Output of a DFT surrogate for real and hypothetical materials.

## Ni2Mn3W(PO4)6 in No. 1
ML-r2SCAN+U results
shear modulus: 43.4 GPa

## glassy Ga–Ta–O (35.1 at.% Ga, 3.5 at.% Ta and 61.4 at.% O)
ML-r2SCAN results
remark: a learned potential made the glass
formation energy: -2.33 eV/atom